Crystal & Symmetry & Method & Formation energy [eV per atom] \\
\hline
Ca₅La₅In₂Sn₂Bi₇ & P3̄m1 & ML-DFT (r2SCAN) & -0.99 \\
Hf₂Zr₄Ir₃Pd₃Pt₁₂ & P1̄ & ML-DFT (r2SCAN) & -0.95 \\
LaIr₃P & I4mm & ML-DFT (r2SCAN) & -0.86 \\
Ni₃WO₅ & Pca2₁ & ML-r2SCAN+U & -1.42 \\
La₂ScFeGe₃ & C2/m & ML-DFT (r2SCAN) & -0.73 \\
Rb₂CrI₂Cl₂ & Cmce & ML-r2SCAN+U+rVV10 & -1.59 \\
La₄Zr₄Ga₉Au₂ & Amm2 & ML-DFT (r2SCAN) & -0.69 \\
Ta₂Al₃Ga & R3̄m & ML-DFT (r2SCAN) & -0.30 \\
YMg₂TaO₆ & Pc & ML-r2SCAN+U & -3.35 \\
MnCo3Ga4 & I4/mmm & ML-DFT (r2SCAN) & -0.16 \\
MnFe₂Pd & P6₃/mmc & ML-DFT (r2SCAN) & -0.01 \\
Ba3Ga2Si4 & C2/m & ML-DFT (r2SCAN) & -0.53 \\